According to ML-r²SCAN, the (102) surface of Ga6FeSnGe5 [Amm2] has a work function of 4.47 eV.
According to ML-r²SCAN, a (131)-oriented surface of CoHo6S5 [C2/m] has a work function of 2.80 eV.